Estimates for ideal, clean interfaces

MoP(10-11) [P-6m2]/MnTe(0001) [P63/mmc] interface
functional: ML-estimated r2SCAN+rVV10
remark: this method failed a lab check: work of separation
work of separation: 1.45 J/m²